Read every value below as a machine-learned estimate of what the stated method would give, not as a calculation or measurement. Some random noise has been added.

Property: binding energy (cost of moving the two defects far apart, all species neutral); system: an extra Ni atom between lattice sites adjacent to Ni at a site normally held by Sn in SnO2 (P42/mnm); ML-predicted HSE06 value: 2.87 eV.
Result for the Ga monovacancy with Se substituting for P as its nearest neighbour in GaP, ML-predicted HSE06 level, binding energy (separated minus paired, all defects neutral): 2.5 eV.
If you need the capture energy (drop in energy on adding one neutral interstitial to the neutral cluster) for the C interstitial bound to the Te3V complex in Si (Fd-3m), ML-predicted HSE06 gives 0.5 eV.
Going by ML-predicted r2SCAN+rVV10, the interfacial work of separation for NiAl(110) bonded to C49-type HfSi2(101) with Al at 5.3 atoms per nm² in between (remark: this method has passed no lab check, and failed one on pairs that react) should be 2.63 J/m2.
The interface segregation energy for a single F interstitial at the interface of Ir2Si (Co2Si type) on SiGe(110) (remark: an idealized interface), according to ML-predicted r2SCAN, is -1.9 eV.
ML-predicted r2SCAN interface segregation energy (lowest-energy interface site minus semiconductor bulk site) for one Ge atom in place of a host Si atom located at the Si(001)/NbCrN boundary (remark: an idealized interface): about -0.06 eV.
The ML-predicted r2SCAN solute segregation energy (energy with the dopant at its preferred interface site less that with it in the semiconductor) for an interstitial Ni atom at the boundary between Si(001) and a film of amorphous SnO2 (remark: an idealized interface; a learned potential made the glass) is -0.3 eV.
In this work, the binding energy (neutral pair relative to its separate neutral parts, positive if bound) for the V_B defect and a single Ta atom replacing B on neighbouring sites in cubic BN at the ML-predicted HSE06 level is about 6.47 eV.
The entry for interstitial Pd added to a monovacancy with one Zn substituted in its first shell in Ge (Fd-3m) records the ML-predicted HSE06 trap binding energy (last interstitial only, all species neutral, positive if trapped) as 2.9 eV.
If you need the segregation energy (energy change on moving the dopant from inside the semiconductor to its most stable interface site) for P occupying one Si site at an interface site in the YS (relaxed from COD 1539528)/Si(111) stack (remark: an idealized interface), ML-predicted r2SCAN gives -1.12 eV.
For a system consisting of the Ga_Si substitutional defect in the interfacial region of Zr3Cu4Si2/Si(110) (remark: an idealized interface), the ML-predicted r2SCAN interface segregation energy (lowest-energy interface site minus semiconductor bulk site) is -0.9 eV.
Note that the ML-predicted r2SCAN interfacial work of separation (both surfaces relaxed, impurity retained by the one that binds it more strongly) for tetragonal zirconia-type ZrO2(001) covered first with 5.2e14 O atoms per square centimetre and then with Pd(111) (remark: not checked against measurements) is about 0.6 J/m².
The ML-predicted HSE06 functional places the binding energy (cost of moving the two defects far apart, all species neutral) for the 1NN complex of the Sc interstitial with Li at an interstitial site in β-Si3N4 at 0.6 eV.
The entry for quartz-type GeO2 containing a single Cl atom replacing O and substitutional Te on the O site as nearest neighbours records the ML-predicted HSE06 binding energy (cost of moving the two defects far apart, all species neutral) as -0.1 eV.
In the case of the Ni(001)/rutile-type RuO2(100) boundary decorated with S at an areal density of 7.2 nm^-2 (remark: this method has passed no lab check, and failed one on pairs that react), the relaxed separation work (lower of the values for leaving the impurity on the film or on the substrate) from ML-predicted r2SCAN+rVV10 is about 0.7 J/m².
Density functional theory with ML-predicted HSE06 puts the pair binding energy for a pair of adjacent defects in SiGe comprising one Nb atom in place of a host Ge atom and Hf occupying one Ge site (remark: all defects neutral) at 1.03 eV.
The predicted pair stabilization energy (energy saved by combining two neutral defects into a neutral complex) for the nearest-neighbour configuration of a single Zn interstitial and Bi on the O sublattice in bixbyite Sc2O3, using ML-predicted HSE06, is 2.96 eV.
Property: segregation energy (negative when the best interface site is more stable than a site inside the semiconductor); system: the Mn_i defect at the Rh2Ge/Si(001) interface (remark: an idealized interface); ML-predicted r2SCAN value: -2.2 eV.
